Estimated by a model fitted to DFT

{"compound": "HfO2", "space_group": "Pca21, No. 29", "system": "C_i-F_O", "method": "ML-estimated hybrid DFT (HSE06)", "remark": "shallow levels aren't counted", "transition level ε(3-/5-) measured from the VBM [eV]": 5.9}
{"compound": "SiC", "space_group": "P63mc, No. 186", "system": "diffusion of the Sr_Si-V_Si complex, 4H, doubly positive", "method": "surrogate DFT (r2SCAN)", "migration barrier [eV]": 5.03}